{"formula": "WO(P2O7)", "sg": "C2/m", "case": "N atom occupying an O lattice site", "xc": "ML-HSE", "remark": "further charges may be stable", "ε(1+/0) − E_v [eV]": 0.59}